Estimates for ideal, clean interfaces

SrS(100) on Sb2Te2Se(0001) by surrogate r²SCAN+rVV10 -> W_sep 0.3 J m-2
Fm-3m Au(111) on Fm-3m Co2MnSi(111) by surrogate r²SCAN+rVV10 -> W_sep 3.2 J m-2
CuMnAs(100) on Bi2O2S(110) by surrogate r²SCAN+rVV10 (remark: this method failed a lab check: work of separation) -> W_sep 1.2 J m-2
Sr2NBr(10-14) on PbCl2(001) by surrogate r²SCAN+rVV10 -> W_sep 0.7 J m-2
Pm-3m CuAu3(100) on I-4 Cu2ZnGeTe4(001) by surrogate r²SCAN+rVV10 (remark: this method failed a lab check: work of separation) -> W_sep 1.6 J m-2
Pm-3m NdZn(111) on P63/mmc Ru(0001) by surrogate r²SCAN+rVV10 -> W_sep 3.6 J m-2
NbO(100) on BaZrO3(100) by surrogate r²SCAN+rVV10 (remark: this method failed a lab check: work of separation) -> W_sep 3.5 J m-2
Ca4P2O(001) on FeGa3(001) by surrogate r²SCAN+rVV10 -> W_sep 1.5 J m-2
P63/mmc V2AlC(10-10) on Fd-3m LaNi2(110) by surrogate r²SCAN+rVV10 -> W_sep 2.6 J m-2
IrGe(001) on Pd7Se2(001) by surrogate r²SCAN+rVV10 -> W_sep 2.8 J m-2
P63/mmc V2AlC(0001) on Fm-3m ScAs(100) by surrogate r²SCAN+rVV10 -> W_sep 3 J m-2
Fd-3m HfW2(110) on Pm-3m TaIr3(110) by surrogate r²SCAN+rVV10 -> W_sep 6.8 J m-2